Calculated results with some random noise added

We ran approximate HSE06 on a nearest-neighbor pair of a fluorine atom at an interstitial site and gallium on the silicon site in diamond cubic Si and found that its binding energy (positive if they attract) (between neutral defects) is 1.97 eV.
We ran approximate HSE06 on the nearest-neighbour configuration of the Zr_Hf substitutional defect and Sr at a site normally held by Hf in polar orthorhombic HfO2 and found that its energy of the 0/-2 transition below the conduction band bottom is 5.11 eV.
When Ga on the Sn sublattice directly beside one Ga atom in place of a host Sn atom in tetragonal SnO is calculated with approximate HSE06, the equilibrium binding energy at the conduction band's bottom is -0.21 eV.
We ran approximate HSE06 on Al substituting for Zr next to substitutional Cl on the O sublattice in monoclinic ZrO2 (space group P21/c) (remark: the host may rearrange around Al_Zr–Cl_O(+4); the host may rearrange around Al_Zr(+1); the host may rearrange around Cl_O(+3)) and found that its binding energy (positive if they attract) (Al_Zr(+1) + Cl_O(+3) → Al_Zr–Cl_O(+4)) is 1.83 eV.